Calculated results with some random noise added

Crystal, Space group, System, Theory, Remark, Result
BN, F-43m, Mg on B's site next to interstitial H, approximate DFT-HSE06, -, transition level above valence band (+1/0) -0.24 eV
rhombohedral LaAlO3, -, vacant Al site (Va_Al), approximate DFT-HSE06, the host may rearrange around v_Al(+2); the host may rearrange around v_Al(+1); a lower state of v_Al(+2) may be missing, transition level above valence band (+2/+1) 0.98 eV
beta-Ga2O3, C2/m, Li on Ga's site next to interstitial H, approximate DFT-HSE06, -, transition level above valence band (0/-1) 1.73 eV
Si, -, N-C pair (N_Si–C_i), approximate DFT-HSE06, -, transition level above valence band (0/-1) 1.17 eV
cubic Sc2O3, Ia-3, F-Zr pair (F_O–Zr_Sc), approximate DFT-HSE06, -, transition level above valence band (0/-1) 5.48 eV
monoclinic ZrO2, P21/c, Ca on Zr's site next to Sc on Zr's site, approximate DFT-HSE06, the host may rearrange around Ca_Zr–Sc_Zr(-1), transition level above valence band (-1/-3) 1.49 eV
AlN, -, Hf-Ti pair (Hf_Al–Ti_Al), approximate DFT-HSE06, -, transition level above valence band (+1/0) 3.68 eV
HfO2, Pca21, C on O's site next to Sr on Hf's site, approximate DFT-HSE06, -, transition level above valence band (-2/-3) 4.03 eV
GaN, -, Ge-Sn pair (Ge_Ga–Sn_Ga), approximate DFT-HSE06, at or just beyond a band edge in HSE06, transition level above valence band (+2/0) 3.38 eV
α-Al2O3, -, C-Ge pair (C_O–Ge_Al), approximate DFT-HSE06, -, transition level above valence band (0/-1) 4.57 eV
hafnon (HfSiO4), -, P-Ti pair (P_Si–Ti_Hf), approximate DFT-HSE06, -, transition level above valence band (+1/0) 3.85 eV
beta-Si3N4, P63/m, C on Si's site next to Hf on Si's site, approximate DFT-HSE06, -, transition level above valence band (-1/-2) 3.74 eV
InGaZnO4, P2/m, "W-H pair (W_In–H_i), an ordered alloy", approximate DFT-HSE06, -, transition level above valence band (+3/+2) 2.52 eV
4H-SiC, -, B-C pair (B_Si–C_Si), approximate DFT-HSE06, -, transition level above valence band (+1/0) -0.23 eV
HfZrO4, Pc, "Al-vacancy pair (Al_Zr–Va_O), an ordered alloy", approximate DFT-HSE06, -, transition level above valence band (+2/+1) 0.54 eV
hexagonal La2O3, P-3m1, Ge on La's site next to a vacancy of O, approximate DFT-HSE06, -, transition level above valence band (+1/-1) 4.17 eV
wurtzite ZnO, P63mc, Ag on Zn's site next to N on O's site, approximate DFT-HSE06, -, transition level above valence band (+3/+2) 0.34 eV
molybdenite (MoS2), P63/mmc, F-Re pair (F_S–Re_Mo), approximate DFT-HSE06, -, transition level above valence band (0/-1) 1.15 eV